According to ML-r²SCAN, AlSi₂C₂N (space group R3m, No. 160) (at 300 K) has an isotopically pure lattice thermal conductivity of 304 W/mK.

According to ML-r2SCAN with HSE06 band edges, GaN(0001̄) contacted by LaPd₃ (remark: this method failed a lab check) has an n-type Schottky barrier height of 1.7 eV.

According to ML-r2SCAN+rVV10, a CuPd(110) coating on Ca-terminated CaTiO₃(010) (remark: this method failed a lab check) has a separation work of 1.1 J m-2.

At the ML-r²SCAN level, Y7HfZn3Pt4Au5 (space group P1) shows an estimated bandgap energy of 0.0 eV.

According to ML-r2SCAN+rVV10, β-Ta₂N(0001) on tetragonal LuVO₄(100) (remark: this method failed a lab check) has an ideal work of separation (W_sep) of 2.5 J m-2.

According to ML-r2SCAN+rVV10 with HSE06 band edges, R-3m PdCoO2(01-12) on Pna21 CdP2(100), fit 2 (remark: this method failed a lab check) has an n-type Schottky barrier height of 1.3 eV.

According to ML-r²SCAN, the HfO₂–Mn₃Zr interface (remark: a learned potential made the glass) has a work of adhesion Wad for rigid separation of 3.3 J m-2.

At the ML-r2SCAN+U level, CoLi₃O₃ (space group P1̄, No. 2) (at 300 K) shows an isotopically pure lattice thermal conductivity of 7 W/mK.